Machine-learning estimates, not calculations

Q: What does ML-estimated r2SCAN give for interstitial In carrying total charge 0 in SiC [P63mc] (4H)?
A: The hopping barrier for long-range diffusion is 1.97 eV.

Q: What does estimated HSE06 give for the Zr_Ga-Cr_i pair in zinc-blende GaAs?
A: The binding energy (positive if they attract) (Zr_Ga(+1) + Cr_i(0) + e⁻ → Zr_Ga–Cr_i(0)) is 0.34 eV.

Q: What does estimated HSE06 give for Cu on Cd's site next to Nb on Cd's site in zinc-blende CdTe?
A: The neutral complex dissociation energy is 1.4 eV.

Q: What does ML-predicted HSE06 give for Cl occupying one S site immediately neighbouring substitutional Ti on the Zn site in zinc-blende ZnS?
A: The E_B (neutral) is 0.97 eV.